1. ordered LaTe0.5S2.5 (P1): ML-r2SCAN and r2SCAN+rVV10 electronic dielectric constant 7.17
2. (001)-oriented ordered BeSe0.25S0.75 surface (I-42m): ML-r2SCAN meta-GGA E_vac − E_VBM 6.35 eV
3. a-Ti35Te9Se56 (at.%): ML-r2SCAN meta-GGA (remark: a learned potential made the glass) static dielectric constant ε0 24.4
4. HoCoGe (R-3m): ML-r2SCAN meta-GGA ħω_p (r²SCAN) 2.09 eV
5. RhGaS3 (Pnma), V_Rh× center, Rh-rich: ML-r2SCAN meta-GGA E_form 4.24 eV
6. In0.5Al0.4375Ga0.0625As/InGaAs (In fraction 0.5625) heterojunction, strained to InAs (001): ML-HSE06+SOC (remark: this method failed a lab check) conduction-band edge of In0.5625Ga0.4375As above that of In0.5Al0.4375Ga0.0625As -0.46 eV
7. Ag3YAs2O8 (Imm2): ML-HSE06 hybrid DFT shear modulus 22.5 GPa
8. orthorhombic Cu3Sn(100)/trigonal SrMg2Bi2(0001) contact: ML-r2SCAN+rVV10 with HSE06 band edges (remark: this method failed a lab check) Ec − EF at the interface 0.70 eV
9. C3H8ON2 (Fdd2): ML-r2SCAN+rVV10 (remark: without LO-TO splitting) highest optical phonon frequency at Γ 3343 cm⁻¹
10. Zn2Pt5Sb (Fmm2): ML-r2SCAN meta-GGA plasma energy ħω_p 4.07 eV
11. Nb2Ag (Fd-3m), (110) surface: ML-RPBE E_ads(H) from RPBE -0.74 eV
12. Zr7ThO8Se8 (Cc): ML-r2SCAN meta-GGA shear modulus 50 GPa
13. a-Si0.77B0.12Al0.11O0.24N1.1: ML-r2SCAN+rVV10 (remark: a learned potential made the glass) Young's modulus E 221 GPa
14. (010)-oriented ScYS4 surface (Cmcm), from the bulk band edges: ML-HSE06 hybrid DFT E_vac − E_VBM 6.71 eV
15. Ga5Gd9La6O30 (Cmc21): ML-HSE06 hybrid DFT ε(0) 18.9
16. tin/GaAsP (P fraction 0.8125) heterojunction, strained to GaAs (001): ML-HSE06+SOC (remark: this method failed a lab check) valence-band edge of Sn above that of GaAs0.1875P0.8125 0.85 eV